Estimates, from a fitted model

# ML-estimated isotropic shear modulus [GPa]; ML-estimated Debye temperature [K]; ML-estimated volume per atom [Å³]; ML-estimated highest zone-center phonon frequency [cm^-1]; ML-estimated Young's modulus [gigapascals]
Ge0.91Sn0.09, 44.4 335 23.5 290 100
MoMn, 85 400 13.75 223 220